| Compound | Space group | System | Theory | Remark | Result |
|---|---|---|---|---|---|
| cubic Cd2MnO4 | Fd-3m, No. 227 | (331) surface, from the bulk band edges | ML-HSE06 | - | ionization energy 6.34 eV |
| hexagonal Sn3Zn5N | P63/mcm, No. 193 | (0001) surface | ML-r2SCAN | - | specific surface energy 0.38 J/m2 |
| Pb(111)/MoO2(100) | - | - | ML-r²SCAN+rVV10 | this method failed a lab check | interfacial work of separation 0.71 J/m2 |
| La4Rh3 on AlN(0001) | - | - | ML-r2SCAN | - | interface energy E_int 1.52 J/m2 |
| LuAgP2Se6 homobilayer | - | - | ML-r²SCAN+rVV10 | this method failed a lab check | work of adhesion 0.256 J/m2 |
| germanium-silicon-tellurium glass (13 at.% Ge, 15 at.% Si and 72 at.% Te) | - | - | ML-r2SCAN | a learned potential made the glass | εs 18.3 |
| CaGa2P2 | P63/mmc | La on Ca's site | ML-HSE06 | further charges may be stable | (+/0) CTL above the VBM 0.74 eV |
| tetragonal Ca3BN3 | P4/mmm, No. 123 | S_N center | ML-HSE06 | further charges may be stable | (+/0) CTL above the VBM 1.27 eV |
| germanium-arsenic-selenium glass (25 at.% Ge, 23 at.% As and 52 at.% Se) | - | - | ML-r²SCAN+rVV10 | a learned potential made the glass | modulus of elasticity 19.7 GPa |
| Mn | Im-3m | dilute Ca solute | ML-r2SCAN | - | heat of solution with respect to the pure elemental solute 2.07 eV |
| LaPt5 on an AlGaN2(0001) substrate | - | - | ML-r²SCAN with HSE06 band edges | this method failed a lab check | n-type Schottky barrier 1.93 eV |
| C15H14F2Se2O | P21212 | - | ML-r²SCAN+rVV10 | - | formation energy per atom -0.16 eV atom⁻¹ |
| rhombohedral RbHoSe2(0001) covered by cubic BaO(100) | - | - | ML-r²SCAN+rVV10 with HSE06 band edges | 4f levels left out | valence band offset ΔEv (positive if lower in RbHoSe2) -1.77 eV |
| monoclinic Na2AgC2O6 | P21/c, No. 14 | (001) surface, from the bulk band edges | ML-HSE06 | - | ionization energy 6.56 eV |
| Bi3Ti on amorphous Al2O3 | - | - | ML-r2SCAN | a learned potential made the glass; this method failed a lab check | eWF 4.23 eV |
| Ta2Nb2Co | I4/mmm | - | ML-r²SCAN+rVV10 | - | shear modulus μ 71 GPa |